Approximate values: calculated results with some random noise added.

Modelling a defect pair of a Mg dopant on a Hf site and a Mg dopant on a Hf site in ordered Hf0.5Zr0.5O2 (Pc, no. 7, an ordered alloy) (remark: the host may rearrange around Mg_Hf–Mg_Hf(-2); Mg_Hf–Mg_Hf(-4) can rearrange into a lower defect; Mg_Hf–Mg_Hf(-4) may not be converged) with approximate DFT-HSE06, one finds that the transition level (4-/2-) above Ev is about 1.96 eV.
For the donor level (0/+) above Ev of Ga on Hf's site next to Ti on Hf's site in HfZrO4 (Pc, an ordered alloy) (remark: the host may rearrange around Ga_Hf–Ti_Hf(+1)), approximate DFT-r2SCAN yields 0.2 eV.
Density functional theory with approximate DFT-HSE06 puts the transition level (3-/-) above Ev for C on O's site next to interstitial H in HfZrO4 (Pc, an ordered alloy) at about 4.84 eV.
Approximate DFT-HSE06 | a defect pair of an O dopant on a C site and the C vacancy in 3C-SiC (F-43m, no. 216) | transition level (3+/4+) above Ev | about 0.15 eV
The approximate PBE0 data give the double acceptor level (2-/-) above Ev for a defect pair of an In dopant on a Hf site and a Nb dopant on a Hf site in m-HfO2 as 5.0 eV.
Question: For a defect pair of a N dopant on a Se site and the W vacancy in 2H-WSe2 (remark: N_Se–v_W(0) is lower with its parts further apart; at or just beyond a band edge in HSE06), what is the donor level (0/+) above Ev in approximate DFT-HSE06? Answer: about 0.05 eV.
For a defect pair of a Cl dopant on a C site and a P dopant on a C site in 4H-SiC, approximate DFT-r2SCAN gives the acceptor level (-/0) above Ev as 2.45 eV.
The approximate DFT-r2SCAN result for the donor level (0/+) above Ev of a Sr dopant on a Hf site in o-HfO2 (Pca21, no. 29) (remark: the host may rearrange around Sr_Hf(+1)) is 0.2 eV.
The approximate DFT-HSE06 result for the transition level (-/+) above Ev of Mg on Ti's site next to interstitial H in tetragonal SrTiO3 (I4/mcm) (remark: sensitive to the host's soft mode; the perfect host can distort, which the reference lacks; the host may rearrange around Mg_Ti–H_i(+1)) is 0.09 eV.
For Zr on Al's site next to interstitial N in wurtzite AlN (P63mc), the approximate PBE0 double donor level (+/2+) above Ev is about 1.12 eV.
In approximate DFT-r2SCAN, the acceptor level (-/0) above Ev associated with a defect pair of a Ti dopant on a Si site and the N vacancy in β-Si3N4 is 2.66 eV.
Next is a defect pair of an Al dopant on an In site and a N dopant on an O site in c-In2O3, where approximate DFT-HSE06 puts the double donor level (+/2+) above Ev at about 1.61 eV.
The approximate PBE0 number for the transition level (+/3+) above Ev of a defect pair of a Ge dopant on a Zr site and a N dopant on an O site in monoclinic ZrO2 is about 2.70 eV.
For reference, the approximate DFT-r2SCAN transition level (2-/0) above Ev for a defect pair of a Cd dopant on a Ga site and the Ga vacancy in wurtzite GaN (P63mc, no. 186) (remark: Cd_Ga–v_Ga(0) can rearrange into a lower defect; the host may rearrange around Cd_Ga–v_Ga(0); Cd_Ga–v_Ga can rearrange into a lower defect) is 1.1 eV.
When a defect pair of a Ti dopant on a Si site and the H interstitial in beta-Si3N4 is treated with approximate DFT-HSE06, the donor level (0/+) above Ev is 2.50 eV.
What does approximate DFT-HSE06 give for the acceptor level (-/0) above Ev of C on Ga's site next to a vacancy of Ga in wurtzite GaN (P63mc)? about 1.51 eV.
In the case of a defect pair of an Ag dopant on a Zn site and the S vacancy in cubic ZnS, the transition level (-/+) above Ev from approximate DFT-r2SCAN is 0.7 eV.
